Pnma NiGe (001)/R-3m KTbS₂ (10-14) stack, fit 3 by ML-r²SCAN+rVV10 with HSE06 band edges (remark: this method failed a lab check; 4f levels left out) => n-type barrier height 0.94 eV